Estimates from a network trained on simulations for real and hypothetical materials

With ML-r2SCAN+rVV10 with HSE06 band edges, we obtain for I4/mmm In(110) on F-43m GaSb(110) (remark: this method failed a lab check) a Schottky barrier to the conduction band of 0.6 eV. Calculations on P63/mmc Re(10-10) on R-3c LaAlO3(10-11), fit 4 with ML-r2SCAN+rVV10 with HSE06 band edges (remark: this method failed a lab check) yield a Schottky barrier to the conduction band of 1.3 eV. Calculations on a R-3m PdCoO2(0001)/Fm-3m KF(100) stack, fit 2 with ML-r2SCAN+rVV10 with HSE06 band edges (remark: this method failed a lab check) yield a Schottky barrier to the conduction band of 1.9 eV. Calculations on Fm-3m Ir(100) on P63/mmc SrCuAs(10-12) with ML-r2SCAN+rVV10 with HSE06 band edges (remark: this method failed a lab check) yield a Schottky barrier to the conduction band of 0.6 eV.